{"compound": "junction between In0.25Ga0.75As0.75Sb0.25 and MgS0.25Se0.75 grown on InP(110)", "method": "ML-HSE06+SOC", "remark": "this method failed a lab check", "hole barrier from the first layer into the second [eV]": 2.26}
{"compound": "junction between In0.3125Ga0.6875As0.5625Sb0.4375 and Al0.5625Ga0.4375As0.125Sb0.875 grown on GaSb(001)", "method": "ML-HSE06+SOC", "remark": "this method failed a lab check", "hole barrier from the first layer into the second [eV]": 0.11}
{"compound": "junction between In0.25Al0.75As and In0.5Al0.5As grown on InP(001)", "method": "ML-HSE06+SOC", "remark": "this method failed a lab check", "hole barrier from the first layer into the second [eV]": -0.05}
{"compound": "MgS0.75Te0.25/Zn0.75Cd0.25Te on In0.625Al0.375As(001)", "method": "ML-HSE06+SOC", "remark": "this method failed a lab check", "hole barrier from the first layer into the second [eV]": -1.40}
{"compound": "junction between In0.125Al0.875As and In0.6875Ga0.3125As0.25P0.75 grown on GaAs(001)", "method": "ML-HSE06+SOC", "remark": "this method failed a lab check", "hole barrier from the first layer into the second [eV]": -0.20}
{"compound": "junction between Si0.375Ge0.5625Sn0.0625 and Zn0.0625Mg0.9375S grown on Ge(001)", "method": "ML-HSE06+SOC", "remark": "this method failed a lab check", "hole barrier from the first layer into the second [eV]": 2.42}
{"compound": "junction between MgS0.1875Se0.8125 and Al0.6875Ga0.3125As0.5625Sb0.4375 grown on InP(001)", "method": "ML-HSE06+SOC", "remark": "this method failed a lab check", "hole barrier from the first layer into the second [eV]": -2.10}
{"compound": "Al0.375Ga0.625N/In0.1875Al0.8125N on ZnO(0001)", "method": "ML-HSE06+SOC", "remark": "this method failed a lab check", "hole barrier from the first layer into the second [eV]": 0.12}
{"compound": "junction between GaSb and CdSe grown on InAs(001)", "method": "ML-HSE06+SOC", "remark": "this method failed a lab check", "hole barrier from the first layer into the second [eV]": 1.44}
{"compound": "Zn0.5Mg0.5S0.375Se0.625/InAs0.8125Sb0.1875 on In0.75Al0.25As(001)", "method": "ML-HSE06+SOC", "remark": "this method failed a lab check", "hole barrier from the first layer into the second [eV]": -1.58}
{"compound": "In0.6875Ga0.3125As0.4375Sb0.5625/Zn0.5Cd0.5Se0.6875Te0.3125 on InP(110)", "method": "ML-HSE06+SOC", "remark": "this method failed a lab check", "hole barrier from the first layer into the second [eV]": 1.16}
{"compound": "GaN/In0.0625Al0.625Ga0.3125N on ZnO(0001)", "method": "ML-HSE06+SOC", "remark": "this method failed a lab check", "hole barrier from the first layer into the second [eV]": 0.31}
{"compound": "AlAs0.1875P0.0625Sb0.75/In0.5Al0.1875Ga0.3125As on In0.25Ga0.75As(110)", "method": "ML-HSE06+SOC", "remark": "this method failed a lab check", "hole barrier from the first layer into the second [eV]": 0.40}
{"compound": "junction between GaAs0.5625Sb0.4375 and InAs grown on GaAs(001)", "method": "ML-HSE06+SOC", "remark": "this method failed a lab check", "hole barrier from the first layer into the second [eV]": 0.23}
{"compound": "junction between InAs and In0.1875Al0.8125As0.4375P0.5625 grown on In0.5625Al0.4375As(001)", "method": "ML-HSE06+SOC", "remark": "this method failed a lab check", "hole barrier from the first layer into the second [eV]": 0.55}
{"compound": "junction between In0.6875Al0.25Ga0.0625As0.5P0.5 and In0.1875Ga0.8125As0.5Sb0.5 grown on InP(001)", "method": "ML-HSE06+SOC", "remark": "this method failed a lab check", "hole barrier from the first layer into the second [eV]": -0.77}
{"compound": "junction between InP and In0.0625Al0.6875Ga0.25P grown on GaAs(001)", "method": "ML-HSE06+SOC", "remark": "this method failed a lab check", "hole barrier from the first layer into the second [eV]": 0.41}
{"compound": "junction between InAs0.875Sb0.125 and In0.125Al0.875As0.125P0.0625Sb0.8125 grown on InSb(001)", "method": "ML-HSE06+SOC", "remark": "this method failed a lab check", "hole barrier from the first layer into the second [eV]": 0.03}
{"compound": "InAs0.0625P0.9375/Hg0.3125Mg0.6875S0.5Te0.5 on GaSb(001)", "method": "ML-HSE06+SOC", "remark": "this method failed a lab check", "hole barrier from the first layer into the second [eV]": 0.35}
{"compound": "junction between Si0.09375Ge0.90625 and AlAs grown on GaAs(001)", "method": "ML-HSE06+SOC", "remark": "this method failed a lab check", "hole barrier from the first layer into the second [eV]": 1.18}
{"compound": "junction between In0.25Al0.75As and CdS0.125Se0.875 grown on In0.25Al0.75As(001)", "method": "ML-HSE06+SOC", "remark": "this method failed a lab check", "hole barrier from the first layer into the second [eV]": 0.42}
{"compound": "Si0.8125Ge0.1875/AlAs0.5625P0.4375 on Si0.75Ge0.25(001)", "method": "ML-HSE06+SOC", "remark": "this method failed a lab check", "hole barrier from the first layer into the second [eV]": 0.53}
{"compound": "junction between In0.0625Ga0.9375As and Si grown on GaAs(001)", "method": "ML-HSE06+SOC", "remark": "this method failed a lab check", "hole barrier from the first layer into the second [eV]": 0.13}
{"compound": "junction between In0.8125Ga0.1875P0.625Sb0.375 and In0.4375Al0.5625P0.625Sb0.375 grown on GaSb(110)", "method": "ML-HSE06+SOC", "remark": "this method failed a lab check", "hole barrier from the first layer into the second [eV]": 0.12}
{"compound": "junction between In0.625Ga0.375As and Si0.875Sn0.125 grown on Si(001)", "method": "ML-HSE06+SOC", "remark": "this method failed a lab check", "hole barrier from the first layer into the second [eV]": 0.19}
{"compound": "GaN/In0.0625Al0.1875Ga0.75N on AlN(10−10)", "method": "ML-HSE06+SOC", "remark": "this method failed a lab check", "hole barrier from the first layer into the second [eV]": 0.04}
{"compound": "junction between Al0.4375Ga0.5625As and In0.3125Al0.1875Ga0.5P grown on Ge(001)", "method": "ML-HSE06+SOC", "remark": "this method failed a lab check", "hole barrier from the first layer into the second [eV]": 0.26}
{"compound": "junction between AlAs and InP grown on GaP(001)", "method": "ML-HSE06+SOC", "remark": "this method failed a lab check", "hole barrier from the first layer into the second [eV]": -0.23}
{"compound": "In0.1875Al0.8125N/Al0.875Ga0.125N on GaN(0001)", "method": "ML-HSE06+SOC", "remark": "this method failed a lab check", "hole barrier from the first layer into the second [eV]": 0.15}
{"compound": "junction between In0.125Al0.3125Ga0.5625As and Al0.5625Ga0.4375As0.6875Sb0.3125 grown on GaAs(110)", "method": "ML-HSE06+SOC", "remark": "this method failed a lab check", "hole barrier from the first layer into the second [eV]": -0.34}
{"compound": "junction between In0.375Ga0.625As0.875Sb0.125 and In0.5Al0.5As grown on InAs0.125P0.875(001)", "method": "ML-HSE06+SOC", "remark": "this method failed a lab check", "hole barrier from the first layer into the second [eV]": 0.43}
{"compound": "junction between GaP0.25Sb0.75 and AlSb grown on In0.8125Ga0.1875As(110)", "method": "ML-HSE06+SOC", "remark": "this method failed a lab check", "hole barrier from the first layer into the second [eV]": 0.17}